Surrogate-model predictions

ML-HSE06 gives Co at an interstitial site and Fe substituting for Al on neighbouring sites in wurtzite AlN (remark: shallow levels aren't counted) a transition level above valence band (0/-1) of 4.98 eV.

ML-predicted HSE06 gives a complex of Nb on the Si site and a K atom at an interstitial site in α-quartz SiO2 (remark: shallow levels aren't counted) a (+2/+1) level measured from the valence band maximum of 3.5 eV.

ML-predicted HSE06 gives substitutional Ca on the Zn site and one Ga atom in place of a host O atom on neighbouring sites in wurtzite ZnO [P63mc] (remark: shallow levels aren't counted) a +4/+3 ionization level above the VBM of 0 eV.

ML-estimated HSE06 predicts that a vacancy of O next to interstitial Cr in tetragonal SrTiO3 (remark: shallow levels aren't counted) has a (+6/+5) level measured from the valence band maximum of 0.37 eV.

ML-predicted HSE06 predicts that the Mn_Si-V_Zr pair in zircon, ZrSiO4 (remark: shallow levels aren't counted) has a E(+3/+2) − E_VBM of 0.29 eV.

estimated HSE06 gives the Pt_Si-Zr_Si complex in diamond cubic Si [Fd-3m] (remark: shallow levels aren't counted) a (+2/+1) level measured from the valence band maximum of 0.05 eV.

surrogate HSE06 gives As on O's site next to Te on O's site in ceria (CeO2) (remark: shallow levels aren't counted) a transition level above valence band (+8/+7) of 0.15 eV.

estimated HSE06 predicts that substitutional Ag on the Zr site and C occupying one Zr site on neighbouring sites in monoclinic ZrO2 (remark: shallow levels aren't counted) has a ε(0/-1) referenced to the valence band edge of 1.08 eV.